Values estimated by a neural network for real and hypothetical materials (not simulated directly).

Sc2Ti3CrSb3O18 (P-1), at 300 K / ML-r2SCAN+U / phonon thermal conductivity: 8 W m⁻¹ K⁻¹
NaInW₂O₈ (P2/c, no. 13), at 300 K / ML-r²SCAN / mode-heat-capacity-weighted average anharmonic linewidth as a percentage of frequency: 2.0
Cs₂NaTcCl₆ (Fm3̄m, no. 225) / ML-r2SCAN+U+rVV10 shifted to the HSE06 gap / direct optical absorption onset E_onset at 10 μm⁻¹: 2.5 eV
BaSn₂O₃ (C2/c, no. 15), In(Sn), in the growth that favours it most / ML-r2SCAN with HSE06 band edges (remark: further charges may be stable) / E_form at the VBM (q = -1): 1.3 eV
Cs4ZrGaSnBr13 (R-3c) / ML-r2SCAN + spin-orbit coupling / spin splitting of the conduction band: 0 meV
Sc₄BeB₆ (Cmmm, no. 65) / ML-r²SCAN / vibrational contribution to the free energy at 1000 K: -130 meV atom⁻¹
ordered Sc₀.₅Al₀.₅N (Pmc2₁, no. 26) / ML-r²SCAN / max. piezo charge constant d (shear mode): 84 pC/N
PbTiTeSe6 (P-31c) / ML-r²SCAN / m*_DOS (electrons): 3 m₀
Nb₃BiAs₆Se₂ (Pmmm, no. 47) / ML-r²SCAN / opaque-surface solar absorptance α_sol: 51 %
Sr₃LaNi₁₂Sn₈ (P4/mmm, no. 123) / ML-r²SCAN / SOC-corrected cohesive energy: 4.0 eV per atom
Tb₂ScIn₂Ni₂ (P4/mmm, no. 123) / ML-r²SCAN / ρλ product along the least favorable axis: 28 ×10⁻¹⁶ Ω m²
Cu₂MnSiS₄ (I4̄2m, no. 121) / ML-r²SCAN / estimated lowest direct bandgap including spin-orbit interaction: 1.7 eV
ThHPoI (R3m, no. 160) / ML-r2SCAN+rVV10 shifted to the HSE06 gap / Abbe number: 6
Bi7Nb3O18 (P1), V on Bi's site, in the growth that favours it most / ML-r2SCAN with HSE06 band edges (remark: further charges may be stable) / E_form at the VBM (q = -1): 4.3 eV
Cs₄NaCd₃F₁₂ (P3̄1m, no. 162) / ML-r²SCAN / interband contribution to ε_2 at 1.25 eV: 0.36
ordered Pu₃Ge₀.₈Si₀.₂ (P4/mmm, no. 123) / ML-r²SCAN / degree of spin polarisation at the Fermi energy: 60 %
Tl3Ce2USe6 (C2/m) / ML-r2SCAN + spin-orbit coupling / spin-splitting coefficient α_CB: 0.000 eV Å
Sc₂RuZn (P4/mmm, no. 123) / ML-r²SCAN / interband contribution to ε_2 at 1.25 eV: 14
Cs₃Te₂S (C2/m, no. 12), Br(S), in the growth that favours it most / ML-r2SCAN with HSE06 band edges (remark: further charges may be stable) / E_form at the VBM (q = 0): 0.8 eV
YEuTiO₄ (P4/nmm, no. 129) / ML-r2SCAN+U / unsigned degree of spin polarisation at E_F: 81 %
MgBeCoNiN (P4/mmm, no. 123) / ML-r²SCAN / root-mean-square Fermi velocity: 3.5 ×10⁵ m/s
Ca2Au (C2/m) / ML-r²SCAN / estimated band gap with SOC: 0.0 eV
ordered FeTe₀.₅Se₁.₅ (Pm, no. 6) / ML-r2SCAN+rVV10 / mass per unit volume: 6.6 g/cc
Sr₃LiLaCuS₂O₁₂ (P1, no. 1) / ML-r2SCAN+U / m*_DOS (electrons): 10 m₀